Machine-learning estimates, not calculations

## cubic ScAs(100) covered by hexagonal ZrB₂(0001)
surrogate r2SCAN+rVV10 results
work of separation: 2.93 J/m²

## Ir(111) on SrVO3(110) (cubic perovskite structure)
surrogate r2SCAN+rVV10 results
remark: this method has passed no lab check, and failed one on pairs that react
work of separation: 1.33 J/m²